Surrogate-model predictions

Calculations on cubic Fe₄N(111) on top of tetragonal TiAl₃(001) with ML-predicted r2SCAN+rVV10 yield an ideal work of separation (W_sep) of 4.07 J/m2. Calculations on cubic Nb₃Ge(100) on top of C49 ZrSi₂(010) with ML-predicted r2SCAN+rVV10 yield an ideal work of separation (W_sep) of 4.52 J/m2. Calculations on Fm-3m Rh2P(100) on F-43m CdSe(100) with ML-predicted r2SCAN+rVV10 (remark: this method failed a lab check: work of separation) yield an ideal work of separation (W_sep) of 2.56 J/m2. Calculations on cubic Ba₃SnO(100) on top of perovskite YCrO₃(001) with ML-predicted r2SCAN+rVV10 (remark: this method failed a lab check: work of separation) yield an ideal work of separation (W_sep) of 1.55 J/m2.